FrK2TlCl4 [P2/m] / ML-r2SCAN+rVV10 / atomization energy per atom 3.28 eV atom⁻¹
Rh8Al2Ge [C2/m] / ML-DFT (r2SCAN) / atomization energy per atom 5.46 eV atom⁻¹
CuBaSi [P6̄m2] / ML-DFT (r2SCAN) / atomization energy per atom 3.83 eV atom⁻¹
MgCa₂F₆ [Cmce] / ML-DFT (r2SCAN) / atomization energy per atom 5.30 eV atom⁻¹
Nb3Mo2Ge [Cmmm] / ML-DFT (r2SCAN) / atomization energy per atom 5.95 eV atom⁻¹
Y₃NiSiN₅ [Pmna] / ML-DFT (r2SCAN) / atomization energy per atom 6.06 eV atom⁻¹
Ir₂ZrDy₆O₁₅ [P1̄] / ML-DFT (r2SCAN) / atomization energy per atom 6.82 eV atom⁻¹
YCuIrRh [F4̄3m] / ML-DFT (r2SCAN) / atomization energy per atom 5.61 eV atom⁻¹
CdAs₄Se₇ [P3̄m1] / ML-r2SCAN+rVV10 / atomization energy per atom 2.86 eV atom⁻¹
AuRh₄Ti₅ [Pmmm] / ML-DFT (r2SCAN) / atomization energy per atom 5.58 eV atom⁻¹
SnRb₂F₈ [P1̄] / ML-DFT (r2SCAN) / atomization energy per atom 3.53 eV atom⁻¹
Au₂Ni₂Fe₃Ga₂₉ [I4̄m2] / ML-DFT (r2SCAN) / atomization energy per atom 3.15 eV atom⁻¹
Ca3DyMg3Co3H21 [F-43m] / ML-DFT (r2SCAN) / atomization energy per atom 2.97 eV atom⁻¹
Ag₆In₉Zn₄Mg₂ [C2/m] / ML-DFT (r2SCAN) / atomization energy per atom 2.30 eV atom⁻¹
CsSeS₄ [P1̄] / ML-r2SCAN+rVV10 / atomization energy per atom 3.05 eV atom⁻¹
Os₄HfSc₂Si₄ [Immm] / ML-DFT (r2SCAN) / atomization energy per atom 6.74 eV atom⁻¹
MoHf₂C₃ [C2/m] / ML-DFT (r2SCAN) / atomization energy per atom 7.59 eV atom⁻¹
OTiS₆ [Pm] / ML-r2SCAN+rVV10 / atomization energy per atom 4.09 eV atom⁻¹
Zr3Ti3Sn3O [P42/mmc] / ML-DFT (r2SCAN) / atomization energy per atom 5.32 eV atom⁻¹
In₆LaSr [Pmm2] / ML-DFT (r2SCAN) / atomization energy per atom 2.97 eV atom⁻¹
BiRb [P4/mmm] / ML-r2SCAN+rVV10 / atomization energy per atom 2.12 eV atom⁻¹
PbK₁₆Si₇Se₈S₁₆ [Cm] / ML-r2SCAN+rVV10 / atomization energy per atom 3.76 eV atom⁻¹
Be₃Ag₂Ni [P3̄m1] / ML-DFT (r2SCAN) / atomization energy per atom 3.60 eV atom⁻¹
CoLa₂Sr [Cm] / ML-DFT (r2SCAN) / atomization energy per atom 3.52 eV atom⁻¹
MgIn5Se8 [R-3m] / ML-DFT (r2SCAN) / atomization energy per atom 3.19 eV atom⁻¹
Sn₉Mn₂ [Cmcm] / ML-DFT (r2SCAN) / atomization energy per atom 3.14 eV atom⁻¹
Ni₈Mg₃U [R3m] / ML-DFT (r2SCAN) / atomization energy per atom 4.21 eV atom⁻¹
Ca3In2Sn3 [Cmcm] / ML-r2SCAN+rVV10 / atomization energy per atom 3.34 eV atom⁻¹
ZrNiSi2 [P4/nmm] / ML-DFT (r2SCAN) / atomization energy per atom 5.58 eV atom⁻¹
HgCd₅MgTe₅Se₂ [P4/m] / ML-r2SCAN+rVV10 / atomization energy per atom 2.50 eV atom⁻¹
Ca3EuPd4O12 [P-6c2] / ML-DFT (r2SCAN) / atomization energy per atom 4.68 eV atom⁻¹
Lu₅Si₄ [Pnma] / ML-DFT (r2SCAN) / atomization energy per atom 5.31 eV atom⁻¹